Approximate values from a learned model for real and hypothetical materials:

ML-HSE06 + SOC run on In0.4375Ga0.5625As0.625P0.375/GaAs on GaAs(001) (remark: this method failed a lab check) finished: conduction band offset (second layer relative to the first layer) = 0.14 eV
ML-HSE06 + SOC run on InAlP (68.75% In)/In0.9375Al0.0625As0.1875P0.8125 on GaSb(001) (remark: this method failed a lab check) finished: conduction band offset (second layer relative to the first layer) = -0.35 eV
ML-HSE06 + SOC run on In0.8125Ga0.1875As0.6875P0.3125/In0.1875Al0.6875Ga0.125As on InP(001) (remark: this method failed a lab check) finished: conduction band offset (second layer relative to the first layer) = 0.78 eV
ML-HSE06 + SOC run on InAlAs (43.75% In)/GaSb on In0.875Al0.125As(001) (remark: this method failed a lab check) finished: conduction band offset (second layer relative to the first layer) = 0.30 eV
ML-HSE06 + SOC run on GaAsSb (81.25% Sb)/In0.1875Al0.5625Ga0.25As0.5625Sb0.4375 on GaAs(001) (remark: this method failed a lab check) finished: conduction band offset (second layer relative to the first layer) = 0.02 eV
ML-HSE06 + SOC run on AlAsSb (18.75% Sb)/Al0.5625Ga0.4375As0.125P0.875 on AlP0.3125Sb0.6875(001) (remark: this method failed a lab check) finished: conduction band offset (second layer relative to the first layer) = -0.28 eV
ML-HSE06 + SOC run on InAlP (18.75% In)/Al0.8125Ga0.1875As0.375P0.625 on AlAs0.4375P0.5625(001) (remark: this method failed a lab check) finished: conduction band offset (second layer relative to the first layer) = 0.07 eV
ML-HSE06 + SOC run on SiGe (53.125% Ge)/SiGe (25% Ge) on GaAs(001) (remark: this method failed a lab check) finished: conduction band offset (second layer relative to the first layer) = -0.26 eV
ML-HSE06 + SOC run on SiGe (3.125% Ge)/Si on Si0.4375Ge0.5625(110) (remark: this method failed a lab check) finished: conduction band offset (second layer relative to the first layer) = -0.01 eV
ML-HSE06 + SOC run on AlGaAs (56.25% Al)/InGaAs (50% In) on GaAs(001) (remark: this method failed a lab check) finished: conduction band offset (second layer relative to the first layer) = -0.71 eV
ML-HSE06 + SOC run on InGaAs (62.5% In)/Al0.3125Ga0.6875As0.4375Sb0.5625 on InP(110) (remark: this method failed a lab check) finished: conduction band offset (second layer relative to the first layer) = 0.84 eV
ML-HSE06 + SOC run on SiGe (12.5% Ge)/Ge on Si(110) (remark: this method failed a lab check) finished: conduction band offset (second layer relative to the first layer) = 0.11 eV
ML-HSE06 + SOC run on SiGe (56.25% Ge)/SiGe (9.375% Ge) on Si0.25Ge0.75(001) (remark: this method failed a lab check) finished: conduction band offset (second layer relative to the first layer) = -0.44 eV
ML-HSE06 + SOC run on InAs/InAlSb (37.5% In) on InAs(001) (remark: this method failed a lab check) finished: conduction band offset (second layer relative to the first layer) = 1.36 eV
ML-HSE06 + SOC run on Cd0.375Mg0.625S0.0625Te0.9375/HgMgTe (25% Hg) on InP(001) (remark: this method failed a lab check) finished: conduction band offset (second layer relative to the first layer) = -0.23 eV
ML-HSE06 + SOC run on Si/SiGe (18.75% Ge) on Si0.0625Ge0.9375(001) (remark: this method failed a lab check) finished: conduction band offset (second layer relative to the first layer) = 0.14 eV
ML-HSE06 + SOC run on InGaAs (56.25% In)/AlAsP (25% P) on In0.75Ga0.25P(110) (remark: this method failed a lab check) finished: conduction band offset (second layer relative to the first layer) = 0.50 eV
ML-HSE06 + SOC run on In0.75Ga0.25As0.625P0.375/GeSn (12.5% Sn) on InP(001) (remark: this method failed a lab check) finished: conduction band offset (second layer relative to the first layer) = -0.03 eV
ML-HSE06 + SOC run on Si0.75Ge0.25/Ge0.90625Sn0.09375 on Si0.71875Ge0.28125(001) (remark: this method failed a lab check) finished: conduction band offset (second layer relative to the first layer) = 0.27 eV
ML-HSE06 + SOC run on Si/SiGe (62.5% Ge) on Ge(110) (remark: this method failed a lab check) finished: conduction band offset (second layer relative to the first layer) = 0.38 eV
ML-HSE06 + SOC run on MgS/AlAsSb (25% Sb) on GaAs(001) (remark: this method failed a lab check) finished: conduction band offset (second layer relative to the first layer) = -0.27 eV
ML-HSE06 + SOC run on AlAsP (56.25% P)/ZnCdSe (18.75% Zn) on GaSb(001) (remark: this method failed a lab check) finished: conduction band offset (second layer relative to the first layer) = -0.33 eV
ML-HSE06 + SOC run on SiGe (84.375% Ge)/SiGe (50% Ge) on Si0.375Ge0.625(001) (remark: this method failed a lab check) finished: conduction band offset (second layer relative to the first layer) = -0.27 eV
ML-HSE06 + SOC run on InGaAs (43.75% In)/InAlP (75% In) on ZnSe(001) (remark: this method failed a lab check) finished: conduction band offset (second layer relative to the first layer) = 0.56 eV